crystal, space group, case, theory, E_vac − EF [eV]
Th9Si5 (thorium silicide), P63/m, (10-12) facet, ML-r2SCAN, 3.14
SrTa7O9, Pmmn, (201) surface, ML-r2SCAN, 3.40